Machine-learning estimates, not calculations

According to estimated HSE, the complex formed by substitutional molybdenum on the zirconium site and nitrogen in an interstitial position in baddeleyite (ZrO₂) (remark: shallow levels aren't counted) has a transition level above valence band (+3/+1) of 1.94 eV. At the surrogate HSE level, the complex formed by substitutional scandium on the boron site and substitutional scandium on the boron site in h-BN (P6₃/mmc, no. 194) (remark: shallow levels aren't counted) shows a transition level above valence band (0/-1) of 4.64 eV.